Task: estimate the ML-r²SCAN result for lithium on CdZnTe₂(001).
Answer: interface energy per unit area -3.50 J/m2

Task: estimate the ML-r²SCAN result for SbTc₂V₂(111) [P4/mmm, No. 123].
Answer: E_vac − E_F 4.25 eV

Q: What does ML-r2SCAN+rVV10 with HSE06 band edges give for Fm-3m MgS(100) on P-4m2 AlInAs2(100) [zincblende (110)], fit 2?
A: The valence band offset of MgS with respect to AlInAs₂ is -1.83 eV.

Task: estimate the ML-r²SCAN result for non-crystalline Al₃₅Sn₁₃As₅₂ (at.%) (remark: a learned potential made the glass).
Answer: static k value 15.9

Task: estimate the ML-r²SCAN result for the interchange of one Ga atom and one U atom in Ga₃U [P6₃/mmc, No. 194] (charge: 0).
Answer: energy cost of swapping two nearby atoms 2.85 eV

Q: What does ML-r2SCAN+rVV10 give for non-crystalline (B₂O₃)₀.₄₉₂(Al₂O₃)₀.₁₇₅(MgO)₀.₂₁₇(SiO₂)₀.₁₁₇ (remark: a learned potential made the glass)?
A: The energy of formation ΔE_f is -2.75 eV/atom.

Q: What does ML-r²SCAN give for Al₂Ba₆Ca₃Na₂S₁₄Si₃ [P-1, No. 2]?
A: The m_h* is 2.44 m_e.

Q: What does an ML model of a dielectric-dependent hybrid with spin–orbit coupling give for the β-AlGaO₃/β-(InₓGa₁₋ₓ)₂O₃ (x = 0.125) heterojunction, coherently strained to (010)-oriented β-Al₀.₅In₀.₂₅Ga₁.₂₅O₃ (remark: this method failed a lab check)?
A: The conduction band offset of β-In₀.₂₅Ga₁.₇₅O₃ with respect to β-AlGaO₃ is -1.28 eV.

Task: estimate the ML-r2SCAN+rVV10 result for Cd(0001) on YAlO3(100) (orthorhombic perovskite structure) (remark: this method failed a lab check).
Answer: separation work 0.70 J/m2

Q: What does ML-r2SCAN with HSE06 band edges give for the sulfur self-interstitial in K₂S₄W [C2/m, No. 12] (remark: further charges may be stable)?
A: The transition level ε(1+/0) measured from the VBM is 0.30 eV.

Task: estimate the ML-HSE06 result for Al4Si3O12 [Pnma].
Answer: estimated bandgap energy 6.86 eV

Q: What does ML-r²SCAN give for a (210) slab of K₂TeO₄ (potassium tellurate(VI)) [Pnma, No. 62] (from the bulk band edges)?
A: The VBM depth below vacuum is 7.06 eV.

Task: estimate the ML-r2SCAN+rVV10 result for non-crystalline (Ga₂O₃)₀.₇₂₄(SnO₂)₀.₁₅₅(ZnO)₀.₁₂₁ (remark: a learned potential made the glass).
Answer: Young's modulus E 120 GPa

Task: estimate the ML-r2SCAN+rVV10 with HSE06 band edges result for the ruthenium aluminide (110)/orthorhombic perovskite-type lanthanum scandate (001) interface.
Answer: n-type SBH 2.36 eV

Task: estimate the ML-r²SCAN result for Au₃Mg [Pm-3m, No. 221].
Answer: bulk resistivity at room temperature 5.6 μΩ-cm

Q: What does ML-r2SCAN+rVV10 give for non-crystalline (In₂O₃)₀.₅₆₂(GeO₂)₀.₂₉₇(HfO₂)₀.₁₄₁ (remark: a learned potential made the glass)?
A: The Young's modulus E is 105 GPa.